Surrogate-model predictions

monoclinic HfO2 (space group P21/c), interstitial Li next to interstitial N by ML-HSE06 (remark: shallow levels aren't counted) -> (+2/0) transition level above the valence band 2.24 eV
HfZrO4 (space group #7), nearest-neighbor Cr_{i}–Li_{i} pair, ordered alloy structure by ML-estimated HSE06 (remark: shallow levels aren't counted) -> (+1/0) donor level above the valence band 4.66 eV